crystal, space group, functional, remark, result
ordered Hg₀.₅Mg₀.₅O, Cmme, ML-r2SCAN+rVV10, -, bulk modulus 96 GPa
La8Ag3S7F13, P-1, ML-r²SCAN, -, static dielectric constant 19
PrBi₂O₄Br, P2₁/m, ML-r²SCAN, -, electronic permittivity by r2SCAN 5.1
NiPtS₂, Pmmm, ML-r²SCAN, without LO-TO splitting, highest zone-center phonon frequency 449 cm-1